Estimates, from a fitted model

For each compound: ML-estimated band gap energy [electron volts]; ML-estimated Young's modulus [GPa]; ML-estimated atomic volume [Å³]
LaH2.61S0.29 | 2.7 100 13.16
KNiBr3 | 2.6 23 27.5
Ir0.9Ru0.1Sb3 | 0.31 150 24.3
RbGdTe2 | 2.3 41 37.5
Cr6PtI6O20 | 1.6 100 14.11
Cs2Rb2BiAs3Se7 | 1.2 23 33.7
Ca5ZnO6 | 5.6 170 13.19
SrTeO2 | 2.2 78 18.19
trigonal BaCu2SeO4 (P3121) | 2.9 50 16.58
Cs2Pb0.8Sn1.2Br3I3 | 1.6 19 42.8
Bi2S4Zn | 1.4 50 24.5
Al0.92In0.08As | 2.2 100 23.0
tetragonal Ge0.51Sn0.49O2 (P42/mnm) | 4.0 300 10.50
Zn4O10Se2.94Ti0.06 | 4.6 64 13.63
MgCa2As2 | 1.7 75 25.3
Ca3Ta3Nb2N3O11 | 2.3 220 12.54